ML estimates for materials that may not exist (not calculations)

cubic LaNi₂ (111) on rhombohedral Al₂O₃ (011̄2) | ML-r²SCAN+rVV10 | shortest distance across 2.1 Å
KRbZnAsH in Cmm2 | ML-r²SCAN | r2SCAN gap without the coupling 1.7 eV
monoclinic CuGeTa₂O₈ in C2, monoclinic, at 300 kelvin | ML-r²SCAN | four phonon percent of heat carrying phonons scattering 5.8
monoclinic IrCa₂CuTe₆ in P2₁/c, monoclinic | ML-r²SCAN+U | formation energy with spin-orbit coupling -0.8 eV/atom
orthorhombic ZnBaS₂O₂ in Cmcm, orthorhombic | ML-r²SCAN | highest phonon frequency 832 cm-1
P3121 GeO2(10-11) on Ama2 Sr2GeSe4(010) | ML-r²SCAN+rVV10 | shortest distance across 2.2 Å
Rb2ReI5F in I4mm | ML-r²SCAN+rVV10 | distance to the next valence band of its spin 0.06 eV
orthorhombic Be₉Mg₉H₁₆ in Imma, orthorhombic | ML-r²SCAN+rVV10 | distance to the next conduction band 0.1 eV
tetragonal FeNi (101) on B2 TbMg (110) | ML-r²SCAN+rVV10 | contact potential 1.3 eV
Fr2P3 in Fmmm | ML-r²SCAN+rVV10 and r²SCAN | highest polar longitudinal frequency 477 cm-1
tetragonal GaInHf₂ in P4/mmm, tetragonal | ML-r²SCAN | bulk over shear modulus 1.9
tetragonal RuMn₄Ta₅ in P4/mmm, tetragonal | ML-r²SCAN | interband ε2 (1.25 eV) 20